Surrogate-model predictions

formula; system; functional; binding energy (positive if they attract) (between neutral defects) [eV]
argutite (GeO2); one Ta atom in place of a host Ge atom paired with a single Nb atom replacing Ge at nearest-neighbour distance; ML-HSE06; 0.03